* MnBe2Nb3GePd in P-3m1: ML-revTPSS heat of formation -0.3 eV atom⁻¹